Output of a DFT surrogate for known or invented materials (not simulated directly)

crystal & symmetry & case & method & remark & result \\
\hline
Ca-Ag-Ga compound Ca$_{2}$Ag$_{3}$Ga$_{5}$ & Ibam & (101)-oriented surface & an ML model of the study of adsorption in HSE06 (starting from r2SCAN's structures) & - & E$_{ad}$ of H using HSE06 -0.18 eV \\
amorphous Ge$_{48}$Hg$_{24}$S$_{28}$ & - & - & ML-r2SCAN+rVV10 & a learned potential made the glass & E-modulus 45.6 GPa \\
TaTl/a-HfO$_{2}$ stack, interfacial oxygen 2 nm⁻² & - & - & ML-DFT (r2SCAN) & a learned potential made the glass; this method failed a lab check & WF_eff 4.21 eV \\
indium gallium telluride (In$_{2}$Ga$_{7}$Te$_{9}$) & C2/m & - & ML-r2SCAN+rVV10 and HSE06 & - & static dielectric constant κ 10.9 \\